These calculated values have been blurred a little, so none is exact

When a C atom occupying an O site paired with a Nb atom occupying a Hf site in monoclinic HfO2 (P21/c) is calculated with approximate HSE06, the ε(+2/-1) − E_V is 2.08 eV.

When the Zr_Pt–V_Pt complex in fcc Pt is calculated with approximate r2SCAN, the activation energy for migration (in all three dimensions) is 1.47 eV.